Y-Ga-Al compound Y4GaAl12 [Im-3m]
functional: ML-r2SCAN
plasma frequency ωp: 4.04 eV

Y-Cu-Ag compound Y3Cu2Ag3 [P-62m]
functional: ML-r2SCAN
plasma frequency ωp: 3.78 eV

Y-Rh-Sn compound Y2Rh3Sn5 [Cmc2_1]
functional: ML-r²SCAN+rVV10, from the Fermi surface
average plasma frequency: 3.25 eV

La-Mg-Ni compound LaMg7Ni5 [Imm2]
functional: ML-r2SCAN
plasma frequency ωp: 3.10 eV